ML-r2SCAN predicts that a neutral O vacancy in C9H14AgN3O5 [P-1] (O-rich) has a defect formation energy of 2.3 eV.
an ML model of a dielectric-dependent hybrid+SOC predicts that a KTa0.75Sb0.25O3/SrZrO3 heterostructure (substrate: SrTiO3(001)) (remark: this method failed a lab check) has a conduction band offset (second layer relative to the first layer) of 1.8 eV.
ML-r2SCAN+rVV10 gives melt-quenched amorphous Si24.9Al5.6B4.6O65 (remark: a learned potential made the glass) a mass per unit volume of 2.2 g/cm^3.
ML-r2SCAN+rVV10 predicts that orthorhombic CsS(011) covered by C49 ZrSi2(010) (remark: this method failed a lab check) has a separation work of 0.9 J m⁻².
ML-r2SCAN predicts that a neutral tin vacancy (V_Sn) in orthorhombic SnMgZn [No. 62] (Sn-rich growth conditions) has a defect formation energy of 0.8 eV.
ML-r2SCAN+U gives hexagonal MgSrO3 [No. 185] an enthalpy of formation of -2.3 eV/atom.
ML-r2SCAN+rVV10 predicts that the (001) facet of tetragonal ThCa4O4N [No. 139] has a specific surface energy of 0.8 J m⁻².
ML-r2SCAN+rVV10 predicts that monoclinic Rb6F5Cl [No. 12] has an electron effective mass of 0.5 m₀.
ML-r2SCAN gives orthorhombic SrBaSi5N8 [No. 31] a predicted Eg of 3.8 eV.
ML-r2SCAN predicts that cubic ZnIrTiMg [No. 216] has an average linear thermal expansion coefficient at 300 K of 12 10⁻⁶/K.
ML-r2SCAN predicts that the (111) facet of monoclinic ordered Ba0.5Sr0.5In4Sn4 [No. 12] has an E_vac − EF of 3.8 eV.
ML-r2SCAN predicts that monoclinic AuCsH2F8 [No. 12] has an electron effective mass of 10 m₀.
ML-HSE06 gives orthorhombic SrTlF5 [No. 31] a predicted Eg of 4.5 eV.
ML-r2SCAN with HSE06's shift gives melt-quenched amorphous SnS9 (remark: a learned potential made the glass; this method failed a lab check) a predicted optical band gap (Tauc) of 1.9 eV.
an ML model of a dielectric-dependent hybrid+SOC predicts that PbSnO3/SrZrO3 on K0.5Ag0.5NbO3(001) (remark: this method failed a lab check) has a valence band offset (first layer relative to the second layer) of 0.9 eV.
ML-HSE06+SOC predicts that an Al0.5Ga0.5Sb/In0.1875Al0.8125Sb heterostructure (substrate: In0.25Al0.75Sb(001)) (remark: this method failed a lab check) has a conduction band offset (second layer relative to the first layer) of 0.3 eV.
ML-r2SCAN+rVV10 gives rhombohedral ordered Rb5AgSb0.5As3.5 [No. 166] an electron effective mass of 0.9 m₀.
ML-r2SCAN+rVV10 gives amorphous Y62Co38 oxide (remark: a learned potential made the glass) a formation energy of -3.1 eV/atom.
ML-r2SCAN predicts that a ScRh3 contact on GaAs(110) has a specific interfacial energy of -0.1 J m⁻².
ML-r2SCAN predicts that amorphous cobalt-aluminum-iron (71 at.% Co, 26 at.% Al and 3 at.% Fe) (remark: a learned potential made the glass) has a formation energy of -0.1 eV/atom.
ML-r2SCAN predicts that La9V7Sb2Ir7Pd [Amm2] has an electrical resistivity at 300 K of 194 μΩ-cm.
ML-r2SCAN gives Mg2(BO3)Br [R-3c] a mh* of 4 m₀.
ML-r2SCAN+rVV10 predicts that the Cu(001)–Y2Si2O7(110) interface (remark: this method failed a lab check) has an ideal work of separation (W_sep) of 1.0 J m⁻².
ML-r2SCAN gives melt-quenched amorphous Ga22.1Al12.5Ta7.1O36.2N22.2 (remark: a learned potential made the glass) a formation energy of -2.0 eV/atom.
ML-r2SCAN predicts that the (100) facet of orthorhombic TaHf2Ge2 [No. 62] has a specific surface energy of 2.2 J m⁻².
ML-r2SCAN+rVV10 predicts that melt-quenched amorphous La16.8W7.5Te6.2Ga3.8O65.8 (remark: a learned potential made the glass) has a mass per unit volume of 6.1 g/cm^3.
ML-r2SCAN+rVV10 gives melt-quenched amorphous Nb24La6.4O69.6 (remark: a learned potential made the glass) a modulus of elasticity in tension of 70 GPa.
ML-HSE06+SOC gives a Ge/Al0.5625Ga0.4375As0.9375Sb0.0625 heterostructure (substrate: GaAs(110)) (remark: this method failed a lab check) a conduction band offset (second layer relative to the first layer) of 0.2 eV.
ML-HSE06 gives ZnCaMg2Sn2 [P-3m1] a predicted Eg of 0.0 eV.
an ML model of a dielectric-dependent hybrid+SOC predicts that a Sr0.5Ca0.5SnO3/BiAl0.5Y0.5O3 heterostructure (substrate: Sr0.5Pb0.5HfO3(001)) (remark: this method failed a lab check) has a conduction band offset (second layer relative to the first layer) of 0.4 eV.
ML-HSE06 gives the (100) surface of CaSe [Fm-3m] (from the bulk band edges) a VBM depth below vacuum of 5.2 eV.
ML-r2SCAN+rVV10 predicts that monoclinic Ag3TlF6 [No. 14] has a K0 of 63 GPa.